{"formula": "Ac1 P1 S3", "sg": "P2_1/c", "case": "at 300 K", "xc": "ML-r2SCAN", "lattice thermal diffusivity [mm²/s]": 1.41}
{"formula": "Ag6 Nb1 Se8 Ta1", "sg": "P-4m2", "case": "at 300 K", "xc": "ML-r²SCAN+rVV10", "lattice thermal diffusivity [mm²/s]": 1.10}
{"formula": "Ir2 O6 W1", "sg": "P2_1/c", "case": "at 300 K", "xc": "ML-r2SCAN", "lattice thermal diffusivity [mm²/s]": 8.7}
{"formula": "Cd1 In4 S1 Sb4", "sg": "R3m", "case": "at 300 K", "xc": "ML-r²SCAN+rVV10", "lattice thermal diffusivity [mm²/s]": 5.6}
{"formula": "La1 O8 P2 Y1", "sg": "P4/mbm", "case": "at 300 K", "xc": "ML-r2SCAN", "lattice thermal diffusivity [mm²/s]": 2.69}
{"formula": "Ba2 Mg1 N4 W1", "sg": "Fddd", "case": "at 300 K", "xc": "ML-r2SCAN", "lattice thermal diffusivity [mm²/s]": 0.91}
{"formula": "Cu1 Ga1 O8 W2", "sg": "P-1", "case": "at 300 K", "xc": "ML-r2SCAN", "lattice thermal diffusivity [mm²/s]": 1.12}
{"formula": "Fe3O5", "sg": "P21/c", "case": "at 300 K", "xc": "ML-r²SCAN+U", "lattice thermal diffusivity [mm²/s]": 1.83}
{"formula": "Cs1 K1 Na1 Sb1", "sg": "P-3m1", "case": "at 300 K", "xc": "ML-r²SCAN+rVV10", "lattice thermal diffusivity [mm²/s]": 0.80}
{"formula": "Ba1 Ca1 F16 Na4 Nb2", "sg": "I-42d", "case": "at 300 K", "xc": "ML-r2SCAN", "lattice thermal diffusivity [mm²/s]": 0.43}
{"formula": "As12 Ca22 Mg11 S5 Se10", "sg": "P-1", "case": "at 300 K", "xc": "ML-r²SCAN+rVV10", "lattice thermal diffusivity [mm²/s]": 1.70}
{"formula": "Ag1 La2 Li1 Se8 Sn2", "sg": "R3m", "case": "at 300 K", "xc": "ML-r²SCAN+rVV10", "lattice thermal diffusivity [mm²/s]": 0.60}
{"formula": "Na1 O6 Sb1 Sr3", "sg": "R-3c", "case": "at 300 K", "xc": "ML-r2SCAN", "lattice thermal diffusivity [mm²/s]": 2.02}
{"formula": "ordered Mg0.25Zn0.75S", "sg": "P-43m", "case": "at 300 K", "xc": "ML-r2SCAN", "lattice thermal diffusivity [mm²/s]": 10.7}
{"formula": "K1 O2 Rb1 Tl2", "sg": "Cm", "case": "at 300 K", "xc": "ML-r2SCAN", "lattice thermal diffusivity [mm²/s]": 0.75}
{"formula": "La1 O4 V1", "sg": "C2/m", "case": "at 300 K", "xc": "ML-r2SCAN", "lattice thermal diffusivity [mm²/s]": 1.53}
{"formula": "β-NaFeO2-type MgSnN2", "case": "at 300 K", "xc": "ML-r2SCAN", "lattice thermal diffusivity [mm²/s]": 20.1}
{"formula": "As2 O1 Ra2 Sr2", "sg": "I4/mmm", "case": "at 300 K", "xc": "ML-r²SCAN+rVV10", "lattice thermal diffusivity [mm²/s]": 1.43}
{"formula": "Nb1 Ni2 O6 Sc1", "sg": "P2_1/c", "case": "at 300 K", "xc": "ML-r²SCAN+U", "lattice thermal diffusivity [mm²/s]": 1.89}
{"formula": "C1 O1 Se1", "sg": "P4/nmm", "case": "at 300 K", "xc": "ML-r²SCAN+rVV10", "lattice thermal diffusivity [mm²/s]": 1.96}
{"formula": "ordered GeSe0.5Te0.5", "sg": "R3m", "case": "at 300 K", "xc": "ML-r²SCAN+rVV10", "lattice thermal diffusivity [mm²/s]": 1.72}
{"formula": "Cd2 Ge1 O4", "sg": "Fddd", "case": "at 300 K", "xc": "ML-r²SCAN+rVV10", "lattice thermal diffusivity [mm²/s]": 1.55}
{"formula": "6H-Ba3NiRu2O9", "case": "at 300 K", "xc": "ML-r²SCAN+U", "lattice thermal diffusivity [mm²/s]": 1.51}
{"formula": "Cs3 S6 Se1 Te3 Tm3", "sg": "R-3m", "case": "at 300 K", "xc": "ML-r²SCAN+rVV10", "lattice thermal diffusivity [mm²/s]": 0.95}
{"formula": "O6 Pd1 Sc1 W1", "sg": "P4_2nm", "case": "at 300 K", "xc": "ML-r2SCAN", "lattice thermal diffusivity [mm²/s]": 3.21}
{"formula": "Na2ZrO3", "sg": "Pnma", "case": "at 300 K", "xc": "ML-r2SCAN", "lattice thermal diffusivity [mm²/s]": 1.69}
{"formula": "Ca2 Sn1", "sg": "Pnma", "case": "at 300 K", "xc": "ML-r2SCAN", "lattice thermal diffusivity [mm²/s]": 1.20}
{"formula": "BaVO2(PO4)", "sg": "P21/c", "case": "at 300 K", "xc": "ML-r2SCAN", "lattice thermal diffusivity [mm²/s]": 0.80}
{"formula": "Rb2 Se1 Si1 Te3 Zn1", "sg": "Pmn2_1", "case": "at 300 K", "xc": "ML-r²SCAN+rVV10", "lattice thermal diffusivity [mm²/s]": 0.51}
{"formula": "LaSbO4", "sg": "P21/c", "case": "at 300 K", "xc": "ML-r2SCAN", "lattice thermal diffusivity [mm²/s]": 1.52}
{"formula": "K6Te2PtO6", "sg": "R3", "case": "at 300 K", "xc": "ML-r2SCAN", "lattice thermal diffusivity [mm²/s]": 0.47}
{"formula": "C16H10BrNO2", "sg": "P-1", "case": "at 300 K", "xc": "ML-r²SCAN+U", "lattice thermal diffusivity [mm²/s]": 1.08}